Surrogate-model predictions

wurtzite GaN, Na_Ga substitutional defect and Li on the Ga sublattice side by side | surrogate HSE06 | stabilization energy of the pair in Li_Ga(-1) + Na_Ga(-1) → Li_Ga–Na_Ga(-2): 0.33 eV
orthorhombic Si2N2O, O on the N site next to Sc in place of one Si atom | ML-predicted HSE06 | pair binding energy at total charge +1: 1.19 eV
theta-Al2O3 in C2/m, C_O-S_O pair | surrogate HSE06 | binding energy of the neutral pair: 0.89 eV
silicon, Ag_Si-Ag_Si complex | surrogate HSE06 | pair binding energy (Ag_Si(0) + Ag_Si(+1) → Ag_Si–Ag_Si(+1)): 1.63 eV
cubic BAs in F-43m, one Cl atom in an interstitial position immediately neighbouring a single N atom replacing As | estimated HSE06 | binding energy for N_As(0) + Cl_i(0) → N_As–Cl_i(0): 1.56 eV
rhombohedral LaAlO3, Cd on Al's site next to Mg on Al's site | ML-predicted HSE06 | energy lowering upon pairing, Cd_Al(-1) + Mg_Al(-1) → Cd_Al–Mg_Al(-2): -0.13 eV
c-BN, Mn on B's site next to a vacancy of N | ML-predicted HSE06 | reaction energy gain for Mn_B(-1) + v_N(+1) → Mn_B–v_N(0): 3.57 eV
bulk 2H-WSe2, Mn on W's site next to Na on W's site | surrogate HSE06 | complex binding energy with E_F at the valence band's top: 0.6 eV
monoclinic HfO2, substitutional B on the Hf sublattice next to substitutional Sr on the Hf sublattice | surrogate HSE06 | binding energy of the 0 complex: 2 eV
anatase TiO2, nearest-neighbor pair of an O vacancy and In at a Ti site | estimated HSE06 | binding energy (Fermi level at mid-gap): 0.3 eV
zinc-blende GaAs, substitutional F on the As site in the first coordination shell of an interstitial H atom | ML-estimated HSE06 | pair binding energy at total charge -1: 1.51 eV
4H-SiC, As_Si-Lu_Si pair | ML-predicted HSE06 | binding energy when E_F lies at the conduction band's bottom: 0.45 eV